Learned estimates of DFT results (not calculations)

Task: estimate the ML-HSE06 + spin-orbit coupling result for an In0.8125Ga0.1875As0.375P0.625/In0.25Al0.75As heterostructure, coherently strained to (001)-oriented InP.
Answer: estimated second layer's gap 1.8 eV

Task: estimate the ML-r²SCAN result for Ni6ScAl8 in R-3.
Answer: bulk over shear modulus 1.6

Task: estimate the ML-r²SCAN result for F5RbTi in Cmce.
Answer: elastic constant (C13) 19 GPa

Task: estimate the ML-r²SCAN+rVV10 result for TiAl(101) on a B-terminated HfB2(0001) (aluminium diboride type) substrate.
Answer: spacing 1.8 Å

Q: What does ML-r²SCAN give for Al5Fe3Ni2Pd5Pt5 in R3?
A: The elastic constant (C13) is 139 GPa.

Task: estimate the ML-r²SCAN+rVV10 result for Fm-3m NaF(100) on F-43m BN(110).
Answer: shortest distance across 1.6 Å

Task: estimate the ML-r²SCAN result for ordered MnGe0.5Si1.5 in C2221.
Answer: isochoric specific heat at 298 K 0.48 J/(g K)

Q: What does ML-r²SCAN + spin-orbit coupling give for BaLu4O12RaTi2 in Fmmm?
A: The valence spin splitting coefficient α is 0.000 eV Å.

Q: What does ML-HSE06 + spin-orbit coupling give for an In0.1875Ga0.8125As0.125Sb0.875/In0.875Ga0.125As heterostructure, coherently strained to (001)-oriented AlAs0.375Sb0.625?
A: The estimated second layer's gap is 0.34 eV.

Task: estimate the ML-r²SCAN result for Fe3MgSr2 in Cm.
Answer: hydrostatic bulk modulus 34 GPa

Task: estimate the ML-r²SCAN result for As9B3Ga6O39Tm2 in P-1.
Answer: mean phonon frequency 454 cm-1

Q: What does ML-HSE give for AlIr2O12TlY4 in P21/c?
A: The birefringence is 0.12.

Q: What does ML-r²SCAN give for iridium diphosphide in Pmmn?
A: The universal anisotropy index is 0.5.

Q: What does ML-r²SCAN give for InPtRh11 in C2/m?
A: The resistivity times mean free path along best axis is 7 ×10⁻¹⁶ Ω m².

Q: What does ML-r²SCAN+rVV10 give for LaPS4 in P21/m?
A: The gap slope with pressure is -112 meV/GPa.

Q: What does ML-r²SCAN+rVV10 give for Cs2KPaSe4 in P2/m?
A: The formation energy with spin-orbit coupling is -1.6 eV/atom.